Properties predicted by machine learning for real and hypothetical materials (not simulated directly).

ML-r2SCAN+U and HSE06 run on CaO₄Si (P2/c, No. 13) finished: ε(0) = 7.9
ML-r2SCAN+U and HSE06 run on Li₃Mn₃NiO₈ (P1̄, No. 2) finished: ε(0) = 13.9
ML-r2SCAN run on Ba₃IrO₆ (P4/mnc, No. 128) finished: ε(0) = 21.9
ML-r2SCAN run on BiK₃O₄ (P1̄, No. 2) finished: ε(0) = 8.3
ML-r2SCAN+U+rVV10 and HSE06 run on vanadium oxymonochloride (VOCl) (Pmmn, No. 59) finished: ε(0) = 7.6
ML-r2SCAN run on CaHfO₇Si₂ (C2, No. 5) finished: ε(0) = 11.2
ML-r2SCAN run on NaNbO2 (R3m) finished: ε(0) = 11.1
ML-r2SCAN and r2SCAN+rVV10 run on Co₂S₂Se₂Zn (R3̄m, No. 166) finished: ε(0) = 18.1
ML-r2SCAN run on Li₃MgN₃Si (Pbca, No. 61) finished: ε(0) = 10.9
ML-r2SCANh run on Ge₂O₆Tc (P4₂/mnm, No. 136) finished: ε(0) = 13.9
ML-r2SCAN run on chlorapatite (Ca₅ClO₁₂P₃) (P6₃/m, No. 176) finished: ε(0) = 10.5
ML-r2SCAN+rVV10 run on sodium trichlorostannate (NaSnCl₃) (R3c, No. 161) finished: ε(0) = 9.6